Formula & Functional & Remark & n-type barrier height [eV] \\
\hline
VN/AlGaN$_{2}$ (000-1) interface & ML-r2SCAN with HSE06 band edges & this method failed a lab check & 2.19 \\
Cr$_{3}$Ge/AlAs (110) interface & ML-r2SCAN with HSE06 band edges & this method failed a lab check & 0.78 \\
Zr$_{5}$Te$_{4}$/Si (110) interface & ML-r2SCAN with HSE06 band edges & this method failed a lab check & 0.44 \\
TiNi$_{2}$Ga/SiGe (110) interface & ML-r2SCAN with HSE06 band edges & this method failed a lab check & 0.55 \\